Surrogate-model predictions

Cu(001) on top of BN(0001) (layered boron nitride structure) by ML-estimated r2SCAN+rVV10 (remark: this method failed its lab check) -> work of separation 0.4 J/m²
NaAlF4(010) [Cmcm]/BaI2(101) [Pnma] interface by ML-estimated r2SCAN+rVV10 -> work of separation 0.3 J/m²
Ag2O(110) [Pn-3m]/CoF2(110) [P4_2/mnm] interface by ML-estimated r2SCAN+rVV10 -> work of separation 1 J/m²
FePt(100) [P4/mmm]/WSi2(001) [I4/mmm] interface by ML-estimated r2SCAN+rVV10 -> work of separation 4.3 J/m²
OsAl2(001) [I4/mmm]/SmSI(0001) [R-3m] interface by ML-estimated r2SCAN+rVV10 -> work of separation 0.4 J/m²
LaPt2(100) [Fd-3m]/K2Se3(010) [Cmc2_1] interface by ML-estimated r2SCAN+rVV10 (remark: this method failed a lab check: work of separation) -> work of separation 2.5 J/m²
NiGe(101) [Pnma]/Co2FeAl(111) [Fm-3m] interface by ML-estimated r2SCAN+rVV10 -> work of separation 4.2 J/m²
GaF3(0001) [R-3c]/SnNb2O6(100) [C2/c] interface by ML-estimated r2SCAN+rVV10 -> work of separation 0.5 J/m²